Properties predicted by machine learning for real and hypothetical materials (not first-principles results).

According to ML-r2SCAN+U, BaCo₂Pa₂O₈ (space group I4₁/acd) has a vib. free energy (100 K) of 51.8 meV/atom.
At the ML-r2SCAN level, LaInWO6 (space group P-31c) shows a frequency of the strongest IR mode of 352 cm-1.
At the ML-r2SCAN+rVV10 shifted to the HSE06 gap level, MgV3O8 (space group P21/c) shows a limiting efficiency of a 0.5-micrometre-thick solar cell based on the direct absorption spectrum of 4.4 %.
At the ML-r2SCAN level, La₂CuAlO₆ (space group C2/m) (temp. 300 K) shows a phonon thermal conductivity (κ_ph) of 5.1 W/m·K.